These calculated values have been blurred a little, so none is exact

β-Ga2O3 (C2/m), sulfur substituting for oxygen paired with substitutional silicon on the gallium sublattice by approximate HSE06 → neutral binding energy -0.26 eV
α-Al2O3, Ge on the Al site paired with Mg in place of one Al atom by approximate HSE06 → binding energy for E_F pinned at the valence band's top -0.28 eV